Properties predicted by machine learning for materials that may not exist (not simulated directly).

With an ML model of the study of adsorption in HSE06+D4 (starting from r2SCAN's structures), we obtain for the (11-21) facet of CMo<sub>2</sub> (P-31m, trigonal) an E<sub>ads</sub> of CO (HSE06+D4) of -2.57 eV.
With ML-r2SCAN+rVV10, we obtain for MgP<sub>4</sub>S<sub>8</sub>Se<sub>4</sub>Zn<sub>17</sub> (P-42m, tetragonal) an estimated E<sub>g</sub> of 1.88 eV.
Calculations on Be2AlSbTe2 (P1) with ML-r2SCAN+rVV10 yield a B<sub>0</sub> of 58 GPa.
Calculations on Cl<sub>2</sub>HK (P2<sub>1</sub>/m, monoclinic) with ML-r2SCANh (remark: without LO-TO splitting) yield a highest optical phonon frequency at Γ of 1661 cm^-1.
With ML-r2SCAN meta-GGA, we obtain for Al<sub>2</sub>Fe<sub>2</sub>MgO<sub>10</sub>Y<sub>2</sub> (Amm2, orthorhombic) a m<sub>h</sub> of 4.2 m_e.
Calculations on AgFe<sub>2</sub>Zr<sub>8</sub> (C2/m, monoclinic) with ML-r2SCAN meta-GGA yield an estimated E<sub>g</sub> of 0.00 eV.
Calculations on Nb<sub>3</sub>Au deposited on amorphous SiO<sub>2</sub> with ML-r2SCAN meta-GGA (remark: a learned potential made the glass; this method failed a lab check) yield a Φ<sub>m</sub>,eff of 4.15 eV.
With ML-r2SCAN meta-GGA, we obtain for the (131) facet of Cu<sub>5</sub>La (Cmmm, orthorhombic) a H adsorption energy (r2SCAN) of -0.62 eV.
With ML-r2SCAN meta-GGA, we obtain for Cu<sub>2</sub>MnSe<sub>3</sub> (P2<sub>1</sub>/m, monoclinic) an estimated E<sub>g</sub> of 0.00 eV.
Calculations on a Si<sub>V</sub> center in O<sub>5</sub>V<sub>2</sub> (Pnma, orthorhombic) with ML-r2SCAN+rVV10 with HSE06 band edges (remark: further charges may be stable) yield a (0/-1) thermodynamic transition level above the valence band edge of 2.01 eV.
Calculations on amorphous La85Mg15 oxynitride with 48% N with ML-r2SCAN meta-GGA (remark: a learned potential made the glass) yield a static dielectric constant of 27.8.
Calculations on Bi<sub>8</sub>In<sub>4</sub>S<sub>21</sub>Sn<sub>3</sub> (P-31m, trigonal) with ML-r2SCAN meta-GGA yield an estimated E<sub>g</sub> of 0.51 eV.
Calculations on V<sub>Mn</sub> migration in Mn<sub>2</sub>N (Fd-3m, cubic) (path: the easiest) with ML-r2SCAN on a learned potential's paths yield a barrier height for migration of 1.02 eV.
With an ML model of the study of a defect (r2SCAN+rVV10, against HSE06's band edges), we obtain for a H<sub>i</sub> center in Br<sub>2</sub>O<sub>2</sub>Sn<sub>3</sub> (Cmcm, orthorhombic) (remark: further charges may be stable) a defect formation energy E<sub>f</sub> (E<sub>F</sub> at midgap, most favorable chemical potentials) of 1.35 eV.
With ML-r2SCAN+rVV10, we obtain for 1L WSi<sub>2</sub>N<sub>4</sub> supported on VN(100) a work of adhesion W<sub>adh</sub> for rigid separation of 0.43 J/m2.
Calculations on NbN/ZnO(0001) with ML-r2SCAN with HSE06 band edges (remark: this method failed a lab check) yield an n-type SBH of -0.31 eV.
With ML-r2SCAN+U, we obtain for the (010) surface of Mn2Nb2O7 (C2/m) (from the bulk band edges) an ionization energy of 5.94 eV.
With ML-r2SCAN meta-GGA, we obtain for a V<sub>N</sub><sup>×</sup> center in BiGa<sub>4</sub>In<sub>4</sub>N<sub>7</sub> (P-1, triclinic) (N-rich) a formation energy E<sub>f</sub> of 0.88 eV.
Calculations on AlCo<sub>2</sub>Ge (Fm-3m, cubic) with ML-DFT (PBEsol) yield a resistivity ρ at 300 K of 9.4 μΩ·cm.
With ML-r2SCAN meta-GGA, we obtain for the (100) facet of F<sub>10</sub>Mg<sub>3</sub>Ra<sub>2</sub> (C2/m, monoclinic) an ionization energy of 7.83 eV.
Calculations on CuMg<sub>9</sub>O<sub>10</sub> (C2/m, monoclinic) with ML-r2SCAN+U yield an average linear thermal expansion coefficient at 300 K of 10.5 ×10⁻⁶ K⁻¹.
Calculations on amorphous Ga48Ca32Co20 oxide with ML-r2SCAN with HSE06's shift (remark: a learned potential made the glass; this method failed a lab check) yield an estimated E<sub>g</sub> (Tauc) of 3.91 eV.
Calculations on B<sub>2</sub>K<sub>3</sub>O<sub>6</sub>Y (Pnnm, orthorhombic) with ML-r2SCAN+rVV10 yield an estimated E<sub>g</sub> of 3.91 eV.
Calculations on Lu3Rh5O12 (R3) with ML-r2SCAN meta-GGA yield a B<sub>0</sub> of 203 GPa.